A fitted model's guesses for real and hypothetical materials (not simulated directly).

ML-r²SCAN gives Pr2Rb2SiGeS8 (P2_1) a hole effective mass of 2.5 m_0.
ML-r²SCAN predicts that KAlSO (R-3m) has a hole effective mass of 1.9 m_0.
ML-r²SCAN gives Y7V8SbO32 (I-4) a hole effective mass of 9 m_0.
ML-r²SCAN predicts that YSrNa3H8 (R-3m) has a hole effective mass of 1.3 m_0.
ML-r2SCAN+rVV10 predicts that CaK3Cs3Br8 (R-3m) has a hole effective mass of 6 m_0.
ML-r²SCAN gives Al2Ge2O7 (Fdd2) a hole effective mass of 5 m_0.
ML-r²SCAN predicts that CuLuOS (P-1) has a hole effective mass of 1.3 m_0.
ML-r2SCAN+U predicts that Cr2CaGe2B8O18 (P-1) has a hole effective mass of 27 m_0.
ML-r2SCAN+rVV10 gives CdH18C8S12N14 (P1) a hole effective mass of 9 m_0.
ML-r²SCAN predicts that PaGaSr2O6 (Fm-3m) has a hole effective mass of 1.4 m_0.
ML-r²SCAN predicts that La2ZnS4 (Pnma) has a hole effective mass of 1.5 m_0.
ML-r2SCAN+rVV10 predicts that InBa2AsO (P2_1/m) has a hole effective mass of 0.6 m_0.
ML-r2SCAN+U predicts that MnCr(PO4)2 (P1) has a hole effective mass of 6 m_0.
ML-r²SCAN predicts that MnTi2O2(PO4)2 (P21/c) has a hole effective mass of 20 m_0.
ML-r2SCAN+rVV10 gives C12H8Ag2FeN8 (C2/c) a hole effective mass of 6 m_0.
ML-r²SCAN gives IrMg3O6 (R3) a hole effective mass of 4 m_0.
ML-r2SCAN+rVV10 predicts that potassium hexachlorocadmate (R-3c) has a hole effective mass of 9 m_0.
ML-r²SCAN predicts that H4GdNp3O12 (Im-3m) has a hole effective mass of 4 m_0.
ML-r2SCAN+rVV10 predicts that UBiBa2S6 (C2/m) has a hole effective mass of 5 m_0.
ML-r²SCAN gives RuSi2O6 (C2) a hole effective mass of 8 m_0.
ML-r2SCAN+rVV10 gives Sr6I10 (Cmc2_1) a hole effective mass of 6 m_0.
ML-r2SCAN+rVV10 gives Ge22F16N2O2 (P2_1) a hole effective mass of 1.3 m_0.
ML-r²SCAN gives InGe3Te4P2Au3 (I-4) a hole effective mass of 0.3 m_0.
ML-r2SCAN+rVV10, without spin-orbit coupling, averaged at 300 K, over all directions predicts that TaYLaPO8 (P-1) has an average hole effective mass of 6 m_0.
ML-r2SCAN+rVV10 gives C6H5N3O (P2_1/c) a hole effective mass of 6 m_0.
ML-r²SCAN gives LiSb3O4Cl2 (Amm2) a hole effective mass of 1.4 m_0.
ML-r2SCAN+rVV10 predicts that Pa2RaS6 (P-31m) has a hole effective mass of 1.5 m_0.
ML-r²SCAN predicts that OsTl5O6 (C2/m) has a hole effective mass of 2.1 m_0.
ML-r2SCAN+rVV10 gives rubidium monoxide (R-3m) a hole effective mass of 5 m_0.
ML-r²SCAN predicts that In2C3N6 (P6_3/mcm) has a hole effective mass of 2.2 m_0.
ML-r²SCAN predicts that AgCuCdTl2F8 (P3m1) has a hole effective mass of 6 m_0.
ML-r²SCAN gives ZrGaSc2MgN5 (Cc) a hole effective mass of 0.9 m_0.